Q: What does ML-r2SCAN+rVV10 with HSE06 band edges give for monoclinic YTaO4 (001) deposited on monoclinic Ba3P14 (010)?
A: The valence offset (film less substrate) is -2.82 eV.